Estimated by a model fitted to DFT

Task: estimate the ML-predicted HSE06 hybrid DFT result for K on Y's site next to interstitial Cl in cubic Y2O3 (Ia-3) (remark: shallow levels aren't counted).
Answer: transition level ε(-1/-2) measured down from the CBM 3.02 eV

Q: What does ML-estimated HSE06 hybrid DFT give for a W–C defect pair (W_La–C_O) in A-La2O3 (remark: shallow levels aren't counted)?
A: The transition level ε(+5/+3) measured down from the CBM is 2.8 eV.